Calculated results with some random noise added

We ran approximate HSE06 on an oxygen divacancy in monoclinic HfO2 [P2_1/c] and found that its binding energy E_b ((V_O–V_O)¹⁺ from V_O⁰ + V_O¹⁺, isolated defects minus complex) is -0.02 eV.
We ran approximate HSE06 on Mn on Ga's site next to Si on Ga's site in wurtzite GaN [P63mc] and found that its binding energy E_b ((Mn_Ga–Si_Ga)²⁺ from Mn_Ga¹⁺ + Si_Ga¹⁺, isolated defects minus complex) is -0.18 eV.
We ran approximate HSE06 on zirconium replacing gallium next to an oxygen self-interstitial in beta-Ga2O3 [C2/m] and found that its (1−/1+) CTL above the VBM is 2.23 eV.
When La on Hf's site next to Sr on Hf's site in HfZrO4 [Pc] (an ordered alloy) is calculated with approximate HSE06, the binding energy E_b (neutral defects, isolated defects minus complex) is 0.56 eV.
We ran approximate HSE06 on Li migration by the vacancy mechanism in CdTe [F-43m] (zinc-blende, on Cd's site, paired with a vacancy of Cd, charge -3) (remark: The guest and the vacancy have formal charges of one sign, so they may repel, and be kept together only by the definition) and found that its 3D migration barrier is 0.85 eV.
We ran approximate HSE06 on an oxygen–zinc divacancy in InGaZnO4 [P2/m] (ordered alloy phase) and found that its binding energy E_b ((V_O–V_Zn)¹⁺ from V_O²⁺ + V_Zn¹⁻, isolated defects minus complex) is 1.16 eV.
When lithium interstitial migration in YOF [R-3m] (rhombohedral, q=+1) is calculated with approximate HSE06 (remark: The lowest form's or the saddle's largest moves, in the smaller cell and then in HSE06, add up to over 0.8 Å, so HSE06's value is less sure), the barrier to migration along the (0 0 1) plane is 1.76 eV.
We ran approximate HSE06 on germanium replacing zirconium next to an oxygen-site vacancy in m-ZrO2 and found that its binding energy E_b ((Ge_Zr–V_O)¹⁻ from Ge_Zr²⁻ + V_O¹⁺, isolated defects minus complex) is 1.57 eV.
We ran approximate HSE06 on aluminum replacing silicon next to boron replacing silicon in β-Si3N4 (remark: the host may rearrange around Al_Si–B_Si(+1)) and found that its (0/1+) CTL above the VBM is -0.4 eV.
When hafnium replacing aluminum next to nitrogen replacing oxygen in θ-Al2O3 is calculated with approximate HSE06, the binding energy E_b ((Hf_Al–N_O)²⁺ from Hf_Al¹⁺ + N_O¹⁺, isolated defects minus complex) is -0.92 eV.
When vacancy-mediated beryllium diffusion on the zinc sublattice in ZnO [P6_3mc] (wurtzite, q=-2) is calculated with approximate r2SCAN, the 3D migration barrier is 1.67 eV.
When B on C's site next to Be on Si's site in 4H-SiC [P63mc] is calculated with approximate HSE06 (remark: B_C–Be_Si(+3) can rearrange into a lower defect; B_C–Be_Si(+2) can rearrange into a lower defect; B_C–Be_Si(+2) has rearranged away from the named sites; B_C–Be_Si can rearrange into a lower defect), the (2+/3+) CTL above the VBM is 0.75 eV.